Estimates, from a fitted model

# ML-estimated formation enthalpy [eV per atom]; ML-estimated linear thermal expansion coefficient [10⁻⁶/K]
Er2Te2O | -2.35 13.9
ZrSbN3 | -0.55 6.9
Ni5Te4 | -0.25 14.8
CoCl | -0.71 22.9
iron(III) iodide | -0.30 28.2
Zn0.18Mn0.82S | -1.01 8.6
Nb3Pt0.96Au0.04 | -0.39 7.2
CuCd | -0.04 22.9
W2ZrK8O12 | -2.37 23.9
Pt2La2O7 | -2.19 7.8
LaC5O8 | -1.61 14.0
Co2ZrGe | -0.60 10.7
HCl2 (P-3m1) | -0.30 38.9
BeSb | -0.03 9.9
NiGa2Se4 | -0.66 11.9
AsSbTe (P3m1) | -0.08 15.5
Sm2C2O7 | -2.78 15.8
AlSrK3F8 | -3.62 24.0
NaFeH2CO5 | -1.54 15.7
lithium auride | -0.48 28.5
SmI3O9 (P21/c) | -1.06 22.6
Tl2ErNaI6 | -1.18 30.2
Gd6Rb4O4 | -1.67 22.3
Ru2Y | -0.26 9.0
C3N2ClO | 0.04 26.5
TlErNaRb2F7 | -3.21 27.9
AsIr2 | -0.15 7.3
EuO2 | -2.91 11.7
Au3Si | -0.03 16.6
O2Ni (Fd-3m) | -0.80 8.8
Cd6P2O11 | -1.91 9.2
SrBi | -0.95 18.6